Rough figures, taken from calculations and perturbed at random

Calculations on Br(i) migration in θ-Al2O3 (q=+1) with approximate DFT (r2SCAN) yield a migration energy barrier along the [0 1 0] direction of 0.15 eV.